# Surrogate-model predictions (not simulated directly)

[ML-r2SCAN+U] Ba3V4N6O24 (P21): E(VB) − E(VB−1) in the spin channel of the valence-band maximum = 0.00 eV